Machine-learning estimates, not calculations

## Pnma TiB(001) on a Fd-3m ZnGa₂O₄(100) substrate
ML-predicted r2SCAN+rVV10 results
remark: this method failed a lab check: work of separation
work of separation (WoS): 4.61 J/m²

## Fm-3m Co(100) on a Pnnm NiSb₂(010) substrate
ML-predicted r2SCAN+rVV10 results
work of separation (WoS): 2.25 J/m²

## R-3m LiPb(11-20) on a P4₂/mnm MoO₂(100) substrate
ML-predicted r2SCAN+rVV10 results
work of separation (WoS): 1.4 J/m²

## Fm-3m Ni(111) on a Fm-3m PbF₂(111) substrate
ML-predicted r2SCAN+rVV10 results
remark: this method failed a lab check: work of separation
work of separation (WoS): 0.95 J/m²